Estimated by a model fitted to DFT

[estimated HSE] monoclinic ZrO2 (P21/c), In on Zr's site next to Si on Zr's site (remark: shallow levels aren't counted): ε(2+/+) − Ev = 0.3 eV
[surrogate HSE] rutile GeO2 (P42/mnm), complex formed by a Sn-on-Ge substitution and an interstitial vanadium atom: pairing energy for EF at midgap (energy cost of separating the pair) = 0.12 eV
[estimated HSE] InGaZnO4 (P2/m), complex formed by a Ga antisite on the Zn site and a W-on-In substitution, chemically ordered alloy: pairing energy for neutral pair from neutral constituents (energy cost of separating the pair) = -0.35 eV
[estimated HSE] C (Fd-3m), Al on C's site next to interstitial Ni: pairing energy for EF at the CBM (energy cost of separating the pair) = -0.04 eV